Estimated by a model fitted to DFT

Formula  Space group  System  Functional  Remark  Result
wurtzite GaN  P63mc  first-neighbour pair formed by an empty N lattice site and substitutional Mg on the Ga site  estimated HSE06  shallow levels aren't counted  location of ε(+2/0) above the valence band edge 0.77 eV
BAs  -  interstitial Ni atom in the +1 charge state, zinc-blende  estimated HSE06  -  energy barrier for diffusion (excluding formation) 1.16 eV